cubic ScP2Zn [Fm-3m], V(P)[0], P-rich growth conditions
functional: ML-r2SCAN
ΔEf: -0.29 eV

orthorhombic MgAl2O4 [Pmma], V(Mg)[0], Mg-rich growth conditions
functional: ML-r2SCAN
ΔEf: 8.77 eV

tetragonal MgCdSn2P4 [I4/m], V(Cd)[0], Cd-rich growth conditions
functional: ML-r2SCAN+rVV10
ΔEf: 3.07 eV

SrSbTe [Pnma], neutral Te vacancy, Te-rich
functional: ML-r2SCAN+rVV10
ΔEf: 2.11 eV